Estimated by a model fitted to DFT

monoclinic ZrO2, complex of the W-on-Zr substitution and C on the O sublattice at nearest-neighbour separation / surrogate HSE06 / pair binding energy for a Fermi level at mid-gap 1.08 eV
4H-SiC, Bi-on-C substitution and the Fe_i defect on neighbouring sites / estimated HSE06 / binding energy of the neutral pair 0.65 eV